Surrogate-model predictions

Within estimated HSE06, the nearest-neighbour configuration of As substituting for O and Sn substituting for Hf in monoclinic HfO2 (remark: shallow levels aren't counted) is found to have a E(+3/+1) − E_VBM of 2.18 eV.
A nearest-neighbor pair of a Na atom at an interstitial site and substitutional Se on the O sublattice in monoclinic Ga2O3 was studied in ML-predicted HSE06, where its binding energy for E_F pinned at the host's own trapped hole's level equals -1 eV.
Within ML-estimated HSE06, the Cu interstitial next to a single W atom replacing Zr in baddeleyite (ZrO2) is found to have a binding energy evaluated at mid-gap of 0.07 eV.
Within estimated r2SCAN, the +2 state of interstitially diffusing W in crystalline InGaZnO4, with Ga and Zn ordered in rows is found to have a migration energy of 1.22 eV.